Estimates, from a fitted model

# ML-estimated highest zone-center phonon frequency [cm⁻¹]; ML-estimated volume per atom [Å³]; ML-estimated total thermal conductivity [W m⁻¹ K⁻¹]
TaIrTi4 is 318, 16.6, 10.5
Li2ZnSiGe2S8 is 542, 21, 2.02
Cd2STe (I-42d) is 275, 29, 3.27
CrO is 433, 10.3, 15.2
Sc1.9As0.1MnS4 is 373, 21, 3.68
ZrFeBiPbO6 is 682, 13.6, 1.73
Na3As11 is 289, 26, 1.36
ZnGeBi3P3O15 is 1122, 12.8, 1.26
HfSn2Se6 is 246, 26, 2.95
Rb2NiSe2C4N4 is 2082, 22, 1.78
CeAuNd2 (#129) is 132, 30, 4.03
Cs0.75Na0.25SeCN is 2104, 27, 0.88
TiFeBi0.92Al0.08PbO6 (P4mm) is 726, 12.9, 1.85
LaBa2Si3O9F is 1043, 14.9, 1.54
Tm4Mg5Ge6 is 277, 21, 14.3
Sr3Cl2O2 is 377, 21, 2.50
CaCu2GeS4 is 403, 20, 1.20
Ti0.3Mn0.7C0.961 is 779, 9.2, 19.8
ErOF is 525, 12.8, 5.3
GaV3.2P0.8S8 is 542, 18.0, 2.14
AuZrTa is 208, 19.0, 21.1
Na2FeF4 is 515, 12.6, 2.26
Pt0.9Cr0.1 is 199, 14.8, 33.1
KAg3(RuO3)2 is 656, 13.8, 1.75
Cd2As1.7P0.3O7 is 1039, 13.2, 2.73
Fe2W3O8 is 778, 11.2, 5.3
Ta2.6Ce1.4Sb3 is 218, 24, 3.62
Pr2Zn2W2O11 is 856, 12.6, 2.01
Ba0.6Co0.4CO3 is 1498, 12.7, 2.19
InSb0.99N0.01 is 231, 34, 8.7
CaSi2(FeO4)2 is 1031, 12.0, 4.00
CuSI4 is 333, 34, 1.05